According to ML-r²SCAN, Nb₅Al₅Fe₆Tc₄N₅ [Pm] has a predicted band gap E_g of 0.0 eV.
According to ML-r²SCAN, NaAsTeO₅ [P1̄] (remark: without LO-TO splitting) has a highest Γ-point phonon frequency of 900 1/cm.
At the ML-r²SCAN level, Mg₃Ag₉In₂ [Immm] shows a formation energy per atom of -0.1 eV/atom.
At the ML-r²SCAN level, V_Ag⁰ in AgTi₄N₃ [P6₃/mmc] (at the Ag-rich extreme) shows a defect formation enthalpy ΔH_f of 0.8 eV.
At the ML-PBEsol with spin–orbit coupling level, YZrS₃ [Pnma] shows a bulk resistivity at room temperature of 111 μΩ·cm.
According to ML-r²SCAN, a (101)-oriented Sr₃Al₁₀Si₂ surface [I4/mmm] has a work function φ of 3.5 eV.
At the ML-GGA-PBEsol level, a (101̄4)-oriented Ca₃Hf₅C₅O₃ surface [R3m] shows a work function φ of 3.0 eV.
According to ML-r²SCAN, Cu2Ge2Te3AsIr [R3c] has an electron effective mass m* of 0.3 m_e.
At the ML-HSE level, 29.1La₂O₃·50.7SiO₂·20.1Al₂O₃ glass (remark: a learned potential made the glass) shows a predicted bandgap energy with band tails included of 5.6 eV.
According to ML-HSE, Bi_Sn in stannite Cu₂CdSnTe₄ (remark: further charges may be stable) has a (+/0) defect level above the top of the valence band of 0.3 eV.
At the ML-r2SCAN+U level, SrCu₃Si₄O₁₂ [P2₁] shows a predicted band gap E_g of 2.4 eV.
According to ML-r²SCAN, dilute-limit Hf incorporation in bcc W has an enthalpy of solution from the pure element of -0.2 eV.
At the ML-r2SCAN+rVV10 level, RhOF [P3m1] (remark: without LO-TO splitting) shows a highest Γ-point phonon frequency of 606 1/cm.
At the ML-r2SCAN+rVV10 level, the (110) surface of TeCrO4 [P42/n] shows an IP of 5.6 eV.
According to ML-HSE, FeIn(PO₄)₂ [I4̄m2] has an ion-clamped dielectric constant of 3.7.
At the ML-r2SCAN+rVV10 level, Sr₂Ga₂SnS₇ [P2₁/m] shows a shear modulus G of 24 GPa.
According to ML-r²SCAN, Pb₃(SbO₄)₂ [C2/m] has a hole effective mass of 1.6 m_e.
At the ML-r²SCAN level, a (210)-oriented Ca₆BiSbN₂ surface [Fm3̄m] shows a surface formation energy of 1.0 J m-2.
At the ML-r²SCAN level, the (310) surface of CaRu2GaC [Cmcm] shows a surface formation energy of 1.5 J m-2.
According to ML-r2SCAN+rVV10, a (100)-oriented Cd₃TeS₂ surface [Fdd2] (from the bulk band edges) has an IP of 5.9 eV.
According to ML-r²SCAN, Y in Ag at 500 K has a ΔG_seg at grain boundaries of -0.4 eV.
According to ML-HSE, RaBa4O5 [P63/mmc] has a predicted band gap E_g of 3.5 eV.
According to an ML model of a dielectric-dependent hybrid with spin–orbit coupling, the interface of SrZr₀.₂₅Sn₀.₇₅O₃ with SrTi₀.₇₅Ge₀.₂₅O₃ (substrate: KNbO₃(001)) (remark: this method failed a lab check) has a valence-band edge of SrZr₀.₂₅Sn₀.₇₅O₃ above that of SrTi₀.₇₅Ge₀.₂₅O₃ of -0.9 eV.
At the ML-r²SCAN level, V_Na⁰ in NaSn₆As₇ [R3̄] (at the Na-rich extreme) shows a defect formation enthalpy ΔH_f of 1.5 eV.